Predictions of a model fitted to DFT for known or invented materials (not first-principles results).

Calculations on V2MnGe (space group Ama2) with ML-DFT (r2SCAN) yield a 13 component of the elastic stiffness tensor in Voigt notation of 56 GPa.
With ML-DFT (r2SCAN), we obtain for AuRuSe₄ (space group P2/c) a 13 component of the elastic stiffness tensor in Voigt notation of 37 GPa.
Calculations on Ir₂NaO₉Sr₃ (space group P6₃/mmc) with ML-DFT (r2SCAN) yield a 13 component of the elastic stiffness tensor in Voigt notation of 60 GPa.
With ML-DFT (r2SCAN), we obtain for AlNb₄Pt₁₂TiY₂ (space group P-4m2) a 13 component of the elastic stiffness tensor in Voigt notation of 150 GPa.
With ML-r2SCAN+U, we obtain for BaBe₃Mn₄O₁₂ (space group P-6m2) a 13 component of the elastic stiffness tensor in Voigt notation of 97 GPa.
Calculations on Fe₃Ga₈Hf₂Mn₅ (space group P-1) with ML-DFT (r2SCAN) yield a 13 component of the elastic stiffness tensor in Voigt notation of 53 GPa.
Calculations on AlGeTa₂Ti₂ (space group P1) with ML-DFT (r2SCAN) yield a 13 component of the elastic stiffness tensor in Voigt notation of 97 GPa.
With ML-DFT (r2SCAN), we obtain for Mg3IrRh2Au3 (space group P-62m) a 13 component of the elastic stiffness tensor in Voigt notation of 108 GPa.
Calculations on LaAlPPd (space group P4/nmm) with ML-DFT (r2SCAN) yield a 13 component of the elastic stiffness tensor in Voigt notation of 68 GPa.
Calculations on Cr₉Ni₄Si₁₂Sn₆Sr₈ (space group Pmmm) with ML-DFT (r2SCAN) yield a 13 component of the elastic stiffness tensor in Voigt notation of 36 GPa.
With ML-DFT (r2SCAN), we obtain for Au₂N₄Nb₂TcTi₃ (space group Pccm) a 13 component of the elastic stiffness tensor in Voigt notation of 156 GPa.
Calculations on Ag₃Co₄Pd₂RhSb₁₂ (space group R3) with ML-DFT (r2SCAN) yield a 13 component of the elastic stiffness tensor in Voigt notation of 67 GPa.
With ML-DFT (r2SCAN), we obtain for Co6Ni7BAs (space group P4mm) a 13 component of the elastic stiffness tensor in Voigt notation of 168 GPa.
Calculations on C₂CaFe (space group Amm2) with ML-DFT (r2SCAN) yield a 13 component of the elastic stiffness tensor in Voigt notation of 56 GPa.
With ML-r2SCAN+rVV10, we obtain for Ce5Hf12Nb8Se40 (space group P3m1) a 13 component of the elastic stiffness tensor in Voigt notation of 30 GPa.
Calculations on NiPdZr2 (space group Pmc21) with ML-DFT (r2SCAN) yield a 13 component of the elastic stiffness tensor in Voigt notation of 122 GPa.
With ML-DFT (r2SCAN), we obtain for BPd (space group Cmcm) a 13 component of the elastic stiffness tensor in Voigt notation of 155 GPa.
With ML-r2SCAN+rVV10, we obtain for CdSi (space group P-3m1) a 13 component of the elastic stiffness tensor in Voigt notation of 30 GPa.
With ML-DFT (r2SCAN), we obtain for Ge₁₈Ni₇Pr₁₄Sr₇ (space group P4/mbm) a 13 component of the elastic stiffness tensor in Voigt notation of 41 GPa.
With ML-DFT (r2SCAN), we obtain for CaIr₂LaSi₄ (space group Pm) a 13 component of the elastic stiffness tensor in Voigt notation of 85 GPa.
With ML-DFT (r2SCAN), we obtain for Fe₃V₄ (space group Cmmm) a 13 component of the elastic stiffness tensor in Voigt notation of 70 GPa.
Calculations on Ba₁₁Hf₃O₂₈Sb₄ (space group P-1) with ML-DFT (r2SCAN) yield a 13 component of the elastic stiffness tensor in Voigt notation of 74 GPa.
With ML-r2SCAN+rVV10, we obtain for As₃PtSr₂ (space group Fmmm) a 13 component of the elastic stiffness tensor in Voigt notation of 38 GPa.
Calculations on Ge₂NiRuSr (space group I-4m2) with ML-DFT (r2SCAN) yield a 13 component of the elastic stiffness tensor in Voigt notation of 53 GPa.
Calculations on FeInIrS₅ (space group P3m1) with ML-r2SCAN+rVV10 yield a 13 component of the elastic stiffness tensor in Voigt notation of 23 GPa.
Calculations on HfPtGa (space group Pnma) with ML-DFT (r2SCAN) yield a 13 component of the elastic stiffness tensor in Voigt notation of 122 GPa.
With ML-r2SCAN+U, we obtain for Ca₂NiO₆Y (space group P2₁/m) a 13 component of the elastic stiffness tensor in Voigt notation of 97 GPa.
With ML-DFT (r2SCAN), we obtain for Co₃GaTi₂ (space group P4/mmm) a 13 component of the elastic stiffness tensor in Voigt notation of 118 GPa.
With ML-r2SCAN+rVV10, we obtain for IrSrTi (space group P4/nmm) a 13 component of the elastic stiffness tensor in Voigt notation of 24 GPa.
Calculations on InSn₅ (space group P-1) with ML-DFT (r2SCAN) yield a 13 component of the elastic stiffness tensor in Voigt notation of 36 GPa.
Calculations on Ti2Zn28Cd7O38 (space group I4/mmm) with ML-DFT (r2SCAN) yield a 13 component of the elastic stiffness tensor in Voigt notation of 130 GPa.
With ML-DFT (r2SCAN), we obtain for NbRh₂Ti₃ (space group P4/mmm) a 13 component of the elastic stiffness tensor in Voigt notation of 144 GPa.